Task: estimate the ML-DFT (r2SCAN) result for LiSbF6 (R-3).
Answer: vibrational free energy (100 K) 55.5 meV/atom

Task: estimate the ML-r2SCAN+rVV10 result for rhombohedral Li$_5$Y$_3$Se$_8$ (lithium yttrium selenide) (R$\bar{3}$m, No. 166).
Answer: hydrostatic bulk modulus 44 GPa